AgMo₆S₈ in #148; ML-DFT (r2SCAN); bulk resistivity × electron mean free path 36.1 ×10⁻¹⁶ Ω m²
TaTe₁₅Ir₂ in #6; ML-r²SCAN+rVV10; bulk resistivity × electron mean free path 53.3 ×10⁻¹⁶ Ω m²